Neural-network predictions for possibly hypothetical materials (not calculations):

According to ML-HSE06 hybrid DFT, substitutional Fe on the Te site in MgCd4Te5 [R3m, #160] (remark: further charges may be stable) has a transition level above valence band (0/-1) of 1.06 eV.
According to ML-r2SCAN meta-GGA, Na4PdAg [P4/mcc, #124] has a bulk modulus of 23.9 GPa.
According to ML-r2SCAN+rVV10 with HSE06 band edges, Sb2TeSe2(0001) covered by GeSb2Te4(0001) has a valence offset (film less substrate) of 0.39 eV.
According to ML-r2SCAN with HSE06 band edges, RhSn2 in contact with SiGe(100) (remark: this method failed a lab check) has an electron barrier of 0.79 eV.
At the ML-r2SCAN+U+rVV10 level, the (011) surface of Mg(NO3)2 [P21/c] shows an ionization potential of 8.00 eV.
At the ML-r2SCAN meta-GGA level, Ag3Sn3PIr2Se7 [P-1, #2] shows a hole mass of 0.56 m_e.
At the ML-r2SCAN meta-GGA level, ZnSi8P [P-3m1, #164] shows a static dielectric constant of 13.2.
At the ML-r2SCAN meta-GGA level, the Ba2GaTaO6(10-1) surface [P2_1/c, #14] shows a surface energy of 1.19 J/m².
At the ML-r2SCAN+rVV10 level, R-3c TeO3(10-11) on Pm-3m HoRh(100) (remark: this method failed a lab check) shows a work of separation of 5.39 J/m².
According to ML-r2SCAN meta-GGA, a neutral missing Si atom in Ag2HgSiSe4 [Pmn2_1, #31] (Si-rich) has a formation energy of 3.12 eV.
According to ML-r2SCAN meta-GGA, Li8In2Si [C2/m, #12] has a formation energy of -0.26 eV per atom.
At the ML-r2SCAN+rVV10 with HSE06 band edges level, a LuMg(100)/InSb(110) Schottky contact (remark: this method failed a lab check) shows an electron barrier of -0.15 eV.
According to ML-r2SCAN+rVV10, TiW(111) [bcc (111)] on a Mn3Ga(001) substrate, lattice match 2 (remark: this method failed a lab check) has a work of separation of 4.41 J/m².
At the ML-r2SCAN with HSE06 band edges level, substitutional B on the Si site in MgAl2SiN4 [I-42m, #121] (remark: further charges may be stable) shows a transition level above valence band (0/-1) of 1.75 eV.
At the ML model of a learned potential level, amorphous Al66Si19Sc9Ti6 oxide shows a density of 2.88 g/cm³.
According to ML-r2SCAN with HSE06 band edges, a missing In atom in Ca3Mg2In10O20 [P-3m1, #164] (remark: further charges may be stable) has a transition level above valence band (+1/0) of 0.99 eV.